Neural-network predictions for materials that may not exist (not calculations)

## Ag2CdSiS4 (space group Pmn21), Ag migration by the interstitial mechanism, charge: 1, path: the easiest
ML-r2SCAN on a learned potential's paths results
activation energy for migration: 0.17 eV

## Cu2MnGeS4 (space group I-42m), migration of the Cu vacancy, ion charge: 1, path: the easiest
ML-HSE06 on a learned potential's paths results
activation energy for migration: 0.96 eV

## Y11AlIn2Te3Se2 (space group P1), migration of the In vacancy, path: the easiest
ML-r2SCAN on a learned potential's paths results
activation energy for migration: 2.54 eV

## RhSn (space group P63/mmc), migration of the Rh vacancy, path: the easiest
ML-r2SCAN on a learned potential's paths results
activation energy for migration: 1.89 eV